Estimates for ideal, clean interfaces

formula & functional & remark & work of separation [J/m²] \\
\hline
orthorhombic Co2Si(001)/cubic Ta3Al2C(100) & ML-r2SCAN+rVV10 & - & 4.22 \\
hexagonal Ti(0001)/tetragonal ZrSiS(001) & ML-r2SCAN+rVV10 & - & 3.01 \\
P63mc GaN(11-20) on Pnnm RuP2(010) & ML-r2SCAN+rVV10 & - & 2.21 \\
rock-salt TbAs(100)/rhombohedral Ge4As2Te7(0001) & ML-r2SCAN+rVV10 & this method failed a lab check: work of separation & 0.44 \\
Cmcm Zr3AlN(010) on Fm-3m Ca(111) & ML-r2SCAN+rVV10 & - & 1.99 \\
TiSi2(111) (Fddd)/cubic ErSb(100) & ML-r2SCAN+rVV10 & - & 1.23 \\
cubic Laves phase HfMo2(110)/orthorhombic Pd3B(010) & ML-r2SCAN+rVV10 & - & 4.21 \\
orthorhombic perovskite SrRuO3(010)/cubic Cs2TeBr6(100) & ML-r2SCAN+rVV10 & this method failed a lab check: work of separation & 0.36 \\
tetragonal CuAu(110)/tetragonal SnF4(001) & ML-r2SCAN+rVV10 & this method failed a lab check: work of separation & 0.49 \\
tetragonal MnO2(100)/cubic Ge(100) & ML-r2SCAN+rVV10 & - & 1.76 \\
trigonal SrMg2Bi2(0001)/rhombohedral RbSmO2(0001) & ML-r2SCAN+rVV10 & - & 0.23 \\
α-Pt2Si(100)/α-Al(100) & ML-r2SCAN+rVV10 & - & 3.18 \\